Values estimated by a neural network for known or invented materials (not simulated directly).

Task: estimate the ML-r2SCAN result for trigonal Y$_7$Mg$_2$ (P$\bar{3}$1m).
Answer: interband ε2 (1.25 eV) 27.0

Task: estimate the ML-r2SCAN result for hexagonal Nd$_2$Ag$_6$Ga$_3$ (P$\bar{6}$2m).
Answer: interband ε2 (1.25 eV) 30.9